Machine-learning estimates, not calculations

We ran ML-predicted HSE on the Cr-Ta pair (Cr_i–Ta_Al) in corundum (aluminum oxide) (remark: shallow levels aren't counted) and found that its transition level above valence band (+3/+2) is 3.55 eV.
When the Cl-K pair (Cl_i–K_C) in 4H-silicon carbide is calculated with ML-estimated HSE, the binding energy (positive if they attract) (K_C(+1) + Cl_i(+1) → K_C–Cl_i(+2)) is 1.14 eV.
When C on Hf's site next to F on O's site in monoclinic HfO2 [P21/c] is calculated with ML-estimated HSE (remark: shallow levels aren't counted), the transition level below conduction band (+1/-1) is 1.69 eV.
When interstitial Si next to interstitial vanadium (V, which isn't a vacancy) in diamond cubic Si [Fd-3m] is calculated with surrogate HSE, the binding energy (positive if they attract) (Si_i(-1) + vanadium_i(0) → Si_i–vanadium_i(-1)) is 2.45 eV.
When the Re-Cl pair (Re_Ga–Cl_N) in wurtzite gallium nitride is calculated with estimated HSE, the binding energy (positive if they attract) (Cl_N(+2) + Re_Ga(+2) → Cl_N–Re_Ga(+4)) is -1.93 eV.